Approximate values: calculated results with some random noise added.

With the approximate r2SCAN meta-GGA functional, the solute-vacancy binding energy (positive if they attract) for Va_Rh-mediated Mg_Rh diffusion in metallic rhodium (Rh) works out to -0.01 eV.
What does approximate r2SCAN meta-GGA give for the solute-vacancy binding energy (positive if they attract) of Va_Ir-mediated Sn_Ir diffusion in iridium (Ir)? about 0.4 eV.
In the approximate r2SCAN meta-GGA description of Va_Ta-mediated Ag_Ta diffusion in tantalum metal (Ta) (Im-3m, cubic, bcc), the solute-vacancy binding energy (positive if they attract) is 0.3 eV.
In approximate r2SCAN meta-GGA, the solute-vacancy binding energy (positive if they attract) associated with Re migration by the vacancy mechanism in W (Im-3m, bcc, on W's site, paired with a vacancy of W) (remark: The final single points moved r2SCAN's barrier by +0.27 eV, so it depends on the k-points, or on which electronic state a run finds) is about 0.16 eV.
